Properties predicted by machine learning for materials that may not exist

formula; space group; functional; remark; result
a-Co0.62Hf0.22B0.16; -; ML-DFT (r2SCAN); a learned potential made the glass; dens. 10.71 g/cc
a-Co0.92P0.08; -; ML-DFT (r2SCAN); a learned potential made the glass; ΔEf 0.03 eV/atom
tetragonal zirconia-structured HfO2 (001) covered by Pd (001); -; ML-r2SCAN+rVV10; this method failed a lab check; interfacial work of separation 1.31 J/m²
non-crystalline Ti0.47Pb0.43Nb0.1O1.62; -; ML-r2SCAN+rVV10; a learned potential made the glass; elastic modulus 56 GPa
Nb5S8; P-1; ML-DFT (r2SCAN); -; B0 77 GPa
Sm2Be3CoGe2Bi2; P4mm; ML-DFT (r2SCAN); -; unscreened plasma frequency 3.42 eV
Y3AgGa; Cmcm; ML-DFT (r2SCAN); -; predicted energy gap 0.00 eV
Zn0.75Mg0.25S0.4375Te0.5625/In0.125Al0.8125Ga0.0625As0.5625Sb0.4375 on GaSb(001); -; ML-HSE06 + SOC; this method failed a lab check; valence band discontinuity ΔEv (positive if higher in Zn0.75Mg0.25S0.4375Te0.5625) -0.58 eV